A fitted model's guesses for known or invented materials.

With ML-r²SCAN, we obtain for MgPtAl2O6 (magnesium platinum aluminum oxide) [P-1, #2] (remark: without LO-TO splitting) a top optical phonon of 783 cm⁻¹.
With an ML model of the study of a defect (r2SCAN+rVV10, against HSE06's band edges, with one trapped carrier's self-interaction removed), we obtain for a Cl dopant on an O site (ClO) in KHgAsO4 [I-4, #82] (remark: further charges may be stable) a defect's formation energy in mid-gap, under the growth that favours it of 1.1 eV.
With ML-r2SCAN+U, we obtain for MnP4O11 [P-1] a shear modulus of 23 GPa.
With ML-r²SCAN, we obtain for the Sb3Ca/amorphous SiO2 interface (remark: a learned potential made the glass) a unrelaxed work of separation of 0.9 J/m².
Calculations on La2O2S (01-11)/AgIn5Se8 (001) with ML-r2SCAN+rVV10 (remark: this method failed a lab check) yield a work of separation of 0.5 J/m².
With ML-r2SCAN+rVV10, we obtain for TiTe (2L) (remark: this method failed a lab check) a work of separation of 0.40 J/m².
With ML-r2SCAN+rVV10 with HSE06 band edges, we obtain for Ni (001)/Ga2O3 (010) (β-gallia structure) an electron barrier of 1.1 eV.
With ML-r²SCAN, we obtain for Ba9As2Se6 [Pnnm, #58] a mean lattice thermal conductivity with one isotope of each element at 300 K by the Boltzmann equation in r2SCAN of 1.3 W/(m K).